{"compound": "Immm Na2PtO2(011) on P21/c Ba2Bi2O5(100)", "method": "ML-r2SCAN+rVV10", "remark": "this method failed a lab check", "interfacial work of separation [J/m^2]": 0.60}
{"compound": "I41/amd Sn(110) on I41md NbP(001), fit 2", "method": "ML-r2SCAN+rVV10", "remark": "this method failed a lab check", "interfacial work of separation [J/m^2]": 3.11}
{"compound": "hexagonal titanium silicon carbide (0001) grown on cubic beryllium selenide (100)", "method": "ML-r2SCAN+rVV10", "remark": "this method failed a lab check", "interfacial work of separation [J/m^2]": 2.43}
{"compound": "cubic strontium manganite (110) grown on cubic copper vanadium selenide (110)", "method": "ML-r2SCAN+rVV10", "remark": "this method failed a lab check", "interfacial work of separation [J/m^2]": 0.98}
{"compound": "hexagonal titanium(0001) grown on hexagonal silicon nitride (101̄0)", "method": "ML-r2SCAN+rVV10", "remark": "this method failed a lab check", "interfacial work of separation [J/m^2]": 4.18}
{"compound": "cubic TiW(100) [bcc (100)] grown on cubic iron rhodium (100), fit 4", "method": "ML-r2SCAN+rVV10", "remark": "this method failed a lab check", "interfacial work of separation [J/m^2]": 5.34}
{"compound": "orthorhombic dicobalt silicide (100) grown on trigonal lanthanum oxide (0001)", "method": "ML-r2SCAN+rVV10", "remark": "this method failed a lab check", "interfacial work of separation [J/m^2]": 2.02}
{"compound": "hexagonal ytterbium disilicide (101̄1) grown on monoclinic yttrium disilicate (010)", "method": "ML-r2SCAN+rVV10", "remark": "this method failed a lab check", "interfacial work of separation [J/m^2]": 1.19}
{"compound": "cubic lead(110) grown on orthorhombic Nb₂B₃(010)", "method": "ML-r2SCAN+rVV10", "remark": "this method failed a lab check", "interfacial work of separation [J/m^2]": 2.55}
{"compound": "cubic sodium iodide (110) grown on tetragonal barium titanate (210), fit 3", "method": "ML-r2SCAN+rVV10", "remark": "this method failed a lab check", "interfacial work of separation [J/m^2]": 0.81}
{"compound": "orthorhombic aluminum tantalate (010) grown on tetragonal tin(IV) fluoride (001)", "method": "ML-r2SCAN+rVV10", "remark": "this method failed a lab check", "interfacial work of separation [J/m^2]": 0.45}
{"compound": "Pm-3m ScAl3(100) on P21/c SrNb2O6(101)", "method": "ML-r2SCAN+rVV10", "remark": "this method failed a lab check", "interfacial work of separation [J/m^2]": 1.35}
{"compound": "tetragonal copper aluminum ditelluride (110) grown on silicon carbide (110) (F4̄3m)", "method": "ML-r2SCAN+rVV10", "remark": "this method failed a lab check", "interfacial work of separation [J/m^2]": 1.51}
{"compound": "orthorhombic titanium monosilicide (001) grown on cubic tin telluride (100)", "method": "ML-r2SCAN+rVV10", "remark": "this method failed a lab check", "interfacial work of separation [J/m^2]": 1.27}
{"compound": "tetragonal BaZrN₂(001) grown on hexagonal potassium arsenide (0001)", "method": "ML-r2SCAN+rVV10", "remark": "this method failed a lab check", "interfacial work of separation [J/m^2]": 0.47}
{"compound": "orthorhombic Hf₃AlN(001) grown on orthorhombic osmium diphosphide (001)", "method": "ML-r2SCAN+rVV10", "remark": "this method failed a lab check", "interfacial work of separation [J/m^2]": 4.01}